F6 Ru1 Sr1(100) surface (C2/m), from the bulk band edges
functional: ML-r2SCAN+U
ionization energy: 7.14 eV

Ba3CaH4Br4O4 (P21/c), (110) surface, from the bulk band edges
functional: ML-HSE06
ionization energy: 6.99 eV

As2 Ge1 Te1(001) surface (I$\bar{4}$2d), from the bulk band edges
functional: ML-r2SCAN+rVV10
ionization energy: 4.71 eV

C$_{14}$H$_{14}$N$_2$O(100) surface (P$\bar{1}$), from the bulk band edges
functional: ML-HSE06
ionization energy: 5.63 eV

Cl1 In1 O4 S1(001) surface (P2$_1$/c), from the bulk band edges
functional: ML-r2SCAN
ionization energy: 8.75 eV

Cu1 Li3 Rb2 S2 Se1(51$\bar{2}$) surface (C2/m), from the bulk band edges
functional: ML-r2SCAN+rVV10
ionization energy: 3.31 eV

KNd(SO$_4$)$_2$·H$_2$O(011) surface (P2$_1$/c), from the bulk band edges
functional: ML-HSE06
remark: 4f levels left out
ionization energy: 8.20 eV

polonium dioxide (PoO$_2$) (P4$_1$2$_1$2), (100) surface plane, from the bulk band edges
functional: ML-HSE06
ionization energy: 6.19 eV